crystal, theory, ideal work of separation (unrelaxed) [J/m²]
SnSe2 monolayer on a Sn(100) electrode, ML-r2SCAN+rVV10, 0.70
GeSe monolayer on a ZrC(100) electrode, ML-r2SCAN+rVV10, 1.03
α-In2Se3 monolayer (tetrahedral In down) on an Au(110) electrode, ML-r2SCAN+rVV10, 0.63
SnO monolayer on an Al(100) electrode, ML-r2SCAN+rVV10, 0.51